Surrogate-model predictions (not simulated directly):

ML-r²SCAN gives the In–Nb antisite pair in NbIn₃ [Pm-3m] (charge: 0) a total energy change on exchanging the positions of two nearby atoms of 1.87 eV.
ML-r²SCAN predicts that Al and Ga on each other's sites in BiGa2Al(BO3)4 [C2] (charge: 0) has a total energy change on exchanging the positions of two nearby atoms of -0.17 eV.
ML-r²SCAN predicts that the Cu–Zn antisite pair in La₂Cu₉Zn₃ [C222] (charge: 0) has a total energy change on exchanging the positions of two nearby atoms of -0.04 eV.
ML-r²SCAN+rVV10 predicts that the In–Ga antisite pair in ordered Ga₀.₅In₀.₅Sb [P-4m2] (charge: 0) has a total energy change on exchanging the positions of two nearby atoms of -0.07 eV.
ML-r²SCAN gives Hg and Zn on each other's sites in ZnHgS2 [R3m] (charge: 0) a total energy change on exchanging the positions of two nearby atoms of -0.07 eV.
ML-r²SCAN predicts that the N–Pd antisite pair in BaPd₂N₂ [P4/mmm] (charge: 0) has a total energy change on exchanging the positions of two nearby atoms of 3.33 eV.
ML-r²SCAN+rVV10 gives the As–Si antisite pair in SiAsSe [Pnna] (charge: 0) a total energy change on exchanging the positions of two nearby atoms of 1.83 eV.
ML-r²SCAN+rVV10 gives the P–Te antisite pair in P₂Te₃ [C2/m] (charge: 0) a total energy change on exchanging the positions of two nearby atoms of 0.71 eV.
ML-r²SCAN gives Ba and Y on each other's sites in Ba3Y(CO3)F7 [Cmcm] (charge: 0) a total energy change on exchanging the positions of two nearby atoms of 1.86 eV.
ML-r²SCAN+rVV10 predicts that As and Co on each other's sites in BaCoAs [P213] (charge: 0) has a total energy change on exchanging the positions of two nearby atoms of 2.80 eV.
ML-r²SCAN predicts that the Ru–W antisite pair in Ta₃WRu₂ [Imma] (charge: 0) has a total energy change on exchanging the positions of two nearby atoms of -0.17 eV.
ML-r²SCAN predicts that the In–Ta antisite pair in InTa₄S₈ [C2/m] (charge: 0) has a total energy change on exchanging the positions of two nearby atoms of 3.33 eV.
ML-r²SCAN gives the Ag–Mg antisite pair in Ag₂MgSnSe₄ [P-42m] (charge: 0) a total energy change on exchanging the positions of two nearby atoms of 0.09 eV.
ML-r²SCAN predicts that the Sr–Hf antisite pair in Sr₂Hf₇O₁₆ [R-3] (charge: 0) has a total energy change on exchanging the positions of two nearby atoms of 2.43 eV.
ML-r²SCAN predicts that the H–Cl antisite pair in C₃H₁₀Cl₂N₂O₄ [P-1] (charge: 0) has a total energy change on exchanging the positions of two nearby atoms of 1.27 eV.
ML-r²SCAN predicts that the Si–Y antisite pair in Y₂Si₂O₇ [P2₁/c] (charge: 0) has a total energy change on exchanging the positions of two nearby atoms of 5.01 eV.
ML-r²SCAN gives Lu and Ga on each other's sites in LuGaHfO5 [P2/m] (charge: 0) a total energy change on exchanging the positions of two nearby atoms of 1.83 eV.
ML-r²SCAN gives the Li–In antisite pair in Li₁₁InSb₂Rh₄O₁₈ [F-43m] (charge: 0) a total energy change on exchanging the positions of two nearby atoms of 0.85 eV.
ML-r²SCAN+rVV10 predicts that the Zr–Na antisite pair in CsNaZrSe₃ [Cmcm] (charge: 0) has a total energy change on exchanging the positions of two nearby atoms of 1.40 eV.
ML-r²SCAN+U predicts that the Na–Fe antisite pair in double perovskite NaLaFeWO₆ (charge: 0) has a total energy change on exchanging the positions of two nearby atoms of 0.89 eV.
ML-r²SCAN gives the Mg–Cu antisite pair in Mn₃Cu₂Mg₂As₄ [P-3m1] (charge: 0) a total energy change on exchanging the positions of two nearby atoms of 1.15 eV.
ML-r²SCAN gives the Yb–Co antisite pair in YbCo₃ [R-3m] (charge: 0) a total energy change on exchanging the positions of two nearby atoms of 2.01 eV.
ML-r²SCAN gives the Mn–Al antisite pair in TaMn₂Al₂Fe₂ [R-3m] (charge: 0) a total energy change on exchanging the positions of two nearby atoms of 0.45 eV.
ML-r²SCAN predicts that the Ni–Al antisite pair in Ti₆NiAl₂ [R-3] (charge: 0) has a total energy change on exchanging the positions of two nearby atoms of 0.76 eV.
ML-r²SCAN+U predicts that Ti and Pd on each other's sites in Ta3Ti4PdO8 [R-3m] (charge: 0) has a total energy change on exchanging the positions of two nearby atoms of 2.39 eV.
ML-r²SCAN gives the Al–In antisite pair in Sr₂Au₃Al₄In [P-4m2] (charge: 0) a total energy change on exchanging the positions of two nearby atoms of -0.13 eV.
ML-r²SCAN gives Pt and Bi on each other's sites in Sc5Pt2Bi [I4/mcm] (charge: 0) a total energy change on exchanging the positions of two nearby atoms of 1.06 eV.
ML-r²SCAN predicts that Cu and In on each other's sites in Cu2MnFeIn2O8 [Pm] (charge: 0) has a total energy change on exchanging the positions of two nearby atoms of 0.42 eV.
ML-r²SCAN+rVV10 predicts that the Si–Tc antisite pair in YTc₂Si [Cmcm] (charge: 0) has a total energy change on exchanging the positions of two nearby atoms of 1.75 eV.
ML-r²SCAN gives Sr and In on each other's sites in SrIn2 [P63/mmc] (charge: 0) a total energy change on exchanging the positions of two nearby atoms of 2.69 eV.
ML-r²SCAN gives La and Ga on each other's sites in La3YGa4 [P4/mmm] (charge: 0) a total energy change on exchanging the positions of two nearby atoms of 2.01 eV.